These calculated values have been blurred a little, so none is exact.

Next is the Li impurity in Mo at T = 600 K, where approximate r2SCAN puts the free energy of solute segregation to grain boundaries at -1.00 eV.
The predicted 3D migration barrier for Ru migration by the interstitial mechanism in LiTaO3 (R3c, rhombohedral, charge +2), using approximate HSE06, is about 2.9 eV.
In this work, the dopant segregation energy referenced to the bulk for Ga for Si in plane 5 (site 1, with 4 Si as neighbours) at a contact of amorphous Ti0.50Si0.50 on Si, sample 1 at the approximate r²SCAN (VASP, relaxed) level is -0.79 eV.
The approximate r2SCAN functional places the work of separation with slabs frozen at the interface geometry for largely disordered RuZr on amorphous Al2O3 with 2 O/nm² between them (remark: a learned potential made the glass) at 2.90 J m⁻².
